compound, space group, method, remark, highest-frequency Γ mode without LO–TO splitting [cm^-1]
tetragonal CaGa, No. 139, ML-r²SCAN, without LO-TO splitting, 217